LaAgSe2 in I41md / ML-r²SCAN / effective hole mass 0.55 mₑ
C8H10BaN4O8 in P-1 / ML-r²SCAN+rVV10 / effective hole mass 13.8 mₑ
Sr2HgO2Br2 in No. 12 / ML-r²SCAN+rVV10 / effective hole mass 2.96 mₑ
Cs4CaU3N8 in No. 166 / ML-r²SCAN / effective hole mass 1.57 mₑ
Sr3CdO4 in No. 65 / ML-r²SCAN / effective hole mass 1.57 mₑ
Rb3In2Br5Cl15 in No. 4 / ML-r²SCAN+rVV10 / effective hole mass 14.2 mₑ
Zn3Be6SeS8 in No. 44 / ML-r²SCAN+rVV10 / effective hole mass 0.69 mₑ
CaTiO3 in No. 62 / ML-r²SCAN+rVV10, without spin-orbit coupling, averaged at 300 K, over all directions / direction-averaged hole mass 3.05 mₑ
SrHg2CdF8 in I-4m2 / ML-r²SCAN / effective hole mass 5.3 mₑ
Cs2YAuBi2 in No. 72 / ML-r²SCAN / effective hole mass 0.74 mₑ
LiNpMn3Cl12 in No. 12 / ML-r²SCAN+rVV10 / effective hole mass 5.4 mₑ
KRb2TlCo2F12 in No. 190 / ML-r²SCAN / effective hole mass 46 mₑ
Cu2ZnSnTe2S2 in No. 2 / ML-HSE06+SOC / effective hole mass 0.47 mₑ
Cd3AsP in No. 11 / ML-r²SCAN+rVV10 / effective hole mass 0.33 mₑ
Sc2Te2Se in No. 20 / ML-HSE06+SOC / effective hole mass 0.286 mₑ
O10H8Br4CdN2 in No. 14 / ML-r²SCAN+rVV10 / effective hole mass 8.7 mₑ